Estimates, from a fitted model

For each compound: ML-estimated forbidden gap [eV]; ML-estimated static relative permittivity; ML-estimated total thermal conductivity [W/(m K)]; ML-estimated melting point [kelvin]; ML-estimated volume modulus [GPa]
BaTb$_{2}$Si$_{3}$O$_{10}$ = 6.43 9.8 1.7 1886 101
ZnAg$_{2}$GeS$_{4}$ = 2.54 8.5 0.74 1175 62
Ag$_{2}$BiBr$_{5}$ = 2.27 15.0 0.25 631 20.9
Na$_{2}$Zn$_{5}$Sb$_{2}$As$_{2}$ = 0.55 21.1 1.3 1001 39.6
Rb$_{2}$SnBr$_{5.2}$I$_{0.8}$ = 2.18 8.3 0.46 758 12.3
CdSe$_{0.08}$S$_{0.92}$ = 2.30 9.1 6.1 1588 60
K0.04Na2.96Sb = 1.12 12.5 1.7 1086 21.3
CsHf$_{0.87}$W$_{1.13}$O$_{6}$ = 3.66 20.4 2.0 1738 82
Ba3Ho2(PSe4)4 = 2.17 11.5 0.73 1190 29.4
Sn$_{0.2}$Ge$_{0.8}$Se = 1.01 32.4 0.8 799 34.9
KHSeO$_{4}$ = 5.06 6.0 1.3 628 22.0
Cs$_{0.9}$Tl$_{0.1}$Cd$_{4}$Al$_{5}$Se$_{12}$ = 2.70 9.2 0.9 1269 32.2
BaTeSe$_{3}$ = 1.43 17.4 0.59 976 26.2
GaPSe4 = 2.36 9.2 2.0 918 25.0
lithium aluminum disulfide (LiAlS$_{2}$) = 4.84 6.7 10 1498 50
Zn2TeSe = 2.23 9.7 6.9 1590 59
AgScSiS$_{4}$ = 2.47 12.5 1.1 1330 58
Cs2LiYI0.1Cl5.9 = 7.19 8.2 0.69 1000 21.7
C$_{0.25}$Ge$_{0.75}$ = 0.98 13.4 26 1182 111
CuLu$_{0.15}$Sm$_{0.85}$O$_{2}$ = 3.32 10.8 3.5 1984 120
Ca$_{0.64}$Ba$_{0.36}$TaNO$_{2}$ = 2.24 106 3.1 2049 174
Ga$_{0.6}$Fe$_{0.4}$Br$_{3}$ = 2.39 5.7 1.1 507 12.7
LiTi$_{2}$BiO$_{6}$ = 3.31 78 1.8 1424 101
Tb$_{6}$Te$_{10}$I (P3$_{1}$21, No. 152) = 0.67 21.7 0.76 1626 54